Output of a DFT surrogate

| crystal | space group | system | functional | remark | result |
|---|---|---|---|---|---|
| cubic Ca(110)/tetragonal InGaP₂(001) [zincblende (100)] | - | - | ML-r2SCAN+rVV10 | this method failed a lab check | W_sep 2.29 J/m2 |
| BaSrZn₂O₂Se₂ | P3m1 | Al_Zn defect, in the growth limit that most favours this defect | ML-r2SCAN with HSE06 band edges | further charges may be stable | ΔH_f (E_F = E_VBM + E_g/2) 2.08 eV |
| cubic PbS(100) on trigonal Si₃N₄(101̄0) | - | - | ML-r2SCAN+rVV10 with HSE06 band edges | - | VBO (film − the substrate) 1.65 eV |
| Zr₄TiVCr₃Ni₃O₂₄ | P1̄ | - | ML-r2SCAN+U and HSE06 | - | total (electronic + ionic) dielectric constant 18.0 |
| Ba₂CaAl₂P₄ | C2/m | Si_Al defect, in the growth limit that most favours this defect | ML-r2SCAN+rVV10 with HSE06 band edges | further charges may be stable | ΔH_f (E_F = E_VBM + E_g/2) 0.48 eV |
| InAs/Al₀.₆₂₅In₀.₃₇₅Sb on InP(001) | - | - | ML-HSE06 + spin-orbit coupling | this method failed a lab check | VBO (first layer − the second layer) -0.60 eV |
| cubic Ca(111)/palmierite-type Ba₃V₂O₈(0001) | - | - | ML-r2SCAN+rVV10 | this method failed a lab check | W_sep 0.74 J/m2 |
| Ba6MgIn3 | P21/m | - | ML-r2SCAN meta-GGA | - | estimated band gap 0.00 eV |
| crystalline Tc on amorphous ZrO2 with 4.5 O/nm² between them | - | - | ML-r2SCAN meta-GGA | a learned potential made the glass | unrelaxed W_sep 2.46 J/m2 |
| amorphous In65Sb22Zn9Al4 oxide | - | - | ML-r2SCAN+rVV10 | a learned potential made the glass | Young's modulus E 107 GPa |
| HfTiPd₆ | P6₃/mmc | - | ML-r2SCAN meta-GGA | - | formation enthalpy -0.77 eV/atom |
| 3C-Ag(110)/orthorhombic SnWO₄(010) | - | - | ML-r2SCAN+rVV10 with HSE06 band edges | this method failed a lab check | electron injection barrier 0.13 eV |